Estimated by a model fitted to DFT

ML-r2SCAN+rVV10 predicts that the dicalcium silicide (100)/SrMg<sub>2</sub>Sb<sub>2</sub>(10-11) interface has an ideal work of separation (W<sub>sep</sub>) of 0.97 J/m2. ML-r2SCAN+rVV10 predicts that the Si-terminated trivanadium silicide (111)/chromium(110) interface (remark: this method has passed no lab check, and failed one on pairs that react) has a separation work of 3.93 J/m2. ML-r2SCAN+rVV10 predicts that the nickel arsenide (10-10)/titanium diboride (0001) interface has an ideal work of separation (W<sub>sep</sub>) of 3.89 J/m2. ML-r2SCAN+rVV10 gives the zirconium disilicide (021)/dicalcium stannide (100) interface (remark: this method failed a lab check: work of separation) an ideal work of separation (W<sub>sep</sub>) of 1.19 J/m2. ML-r2SCAN+rVV10 gives the Pd<sub>2</sub>Ge(10-10)/nickel(II) sulfide (10-11) interface an ideal work of separation (W<sub>sep</sub>) of 1.87 J/m2. ML-r2SCAN+rVV10 gives the hafnium diboride (11-20)/TbHg(111) interface an ideal work of separation (W<sub>sep</sub>) of 3.23 J/m2. ML-r2SCAN+rVV10 predicts that P63/mmc Sr(10-10) on R-3m KPrS2(0001) (remark: this method failed a lab check: work of separation) has an ideal work of separation (W<sub>sep</sub>) of 0.59 J/m2. ML-r2SCAN+rVV10 predicts that the rubidium calcium fluoride (100)/barium orthoplumbate (112) interface has an ideal work of separation (W<sub>sep</sub>) of 0.76 J/m2. ML-r2SCAN+rVV10 gives Fm-3m CeO2(111) on P63/mmc SrAgP(0001) an ideal work of separation (W<sub>sep</sub>) of 0.98 J/m2. ML-r2SCAN+rVV10 predicts that the iron monoboride (001)/dititanium nitride (210) interface has an ideal work of separation (W<sub>sep</sub>) of 4.65 J/m2. ML-r2SCAN+rVV10 gives Fm-3m Ir(111) on Im-3m Na(110) an ideal work of separation (W<sub>sep</sub>) of 1.88 J/m2.